Estimated by a model fitted to DFT

At the ML-estimated r2SCAN+rVV10 level, tetragonal Pd4S(110) deposited on orthorhombic Ta3N5(001) (remark: this method failed a lab check: work of separation) shows an interfacial work of separation of 2.35 J/m^2.